Neural-network predictions for real and hypothetical materials.

orthorhombic CaZnPd2 [No. 38]; ML-DFT (r2SCAN); longitudinal elastic wave velocity (vl) 4.2 km/s